1. La2TiPt3Ga4 in P-4m2: ML-DFT-r2SCAN ΔE_f -0.96 eV/atom